Surrogate-model predictions

* ZrMo$_{2}$(100) (Fd-3m) on a PaAs(100) (Fm-3m) substrate: ML-predicted r2SCAN+rVV10 work of separation 3.1 J/m²
* Ta$_{2}$Si(112) (I4/mcm) on a Pt(111) (Fm-3m) substrate: ML-predicted r2SCAN+rVV10 work of separation 5.1 J/m²
* Y$_{2}$Si$_{2}$O$_{7}$(110) (C2/m) on a HfO$_{2}$(111) (P2$_{1}$/c) substrate: ML-predicted r2SCAN+rVV10 work of separation 1.6 J/m²
* Ba(110) on Pd-ended PdCoO2(0001) (delafossite structure): ML-predicted r2SCAN+rVV10 (remark: this method has passed no lab check, and failed one on pairs that react) work of separation 2.9 J/m²
* B$_{6}$As(01-12) (R-3m) on a HfS$_{2}$(0001) (P-3m1) substrate: ML-predicted r2SCAN+rVV10 work of separation 1 J/m²
* W(110) (Im-3m) on a SnSb$_{2}$Te$_{4}$(0001) (R-3m) substrate: ML-predicted r2SCAN+rVV10 (remark: this method failed a lab check: work of separation) work of separation 2 J/m²
* Nb$_{3}$Al$_{2}$C(110) (P4$_{1}$32) on a LiPb(01-12) (R-3m) substrate: ML-predicted r2SCAN+rVV10 work of separation 1.8 J/m²
* PdSb$_{2}$(100) (Pa-3) on a HfIr$_{3}$(100) (Pm-3m) substrate: ML-predicted r2SCAN+rVV10 work of separation 3.2 J/m²